# Output of a DFT surrogate for possibly hypothetical materials (not first-principles results)

ML-r2SCAN+D4 run on In₃Si₆Bi₃O₄ (P1, #1) finished: formation energy = -0.97 eV per atom
ML-r²SCAN run on Ba3IrO6 (C2/m) finished: electron effective mass = 1.29 electron masses
ML-r²SCAN run on In2Sn3PbSe4I6 (P-1), (100) surface finished: surface energy = 0.08 J/m²
ML-r²SCAN run on Al₂ReTcGe₄W₂ (I4mm, #107) finished: shear modulus = 157 GPa
ML-HSE06 run on CeYCu2O2Te2 (P4mm) finished: predicted band gap = 2.30 eV
ML-RPBE run on Co2PdPt3S6 (C2), (100) surface finished: adsorption energy of O by RPBE = 1.43 eV
ML-r²SCAN run on V₂Zn₇Fe₂AgIr₄ (Amm2, #38), iron–vanadium anti-site defect pair, charge: 0 finished: energy to exchange two nearby atoms = -0.10 eV
ML-r2SCAN+rVV10 run on glassy AlTiPYOxNy (Al:Ti:P:Y = 46:35:17:2, O:N = 50:50) (remark: a learned potential made the glass) finished: formation energy = -2.23 eV/atom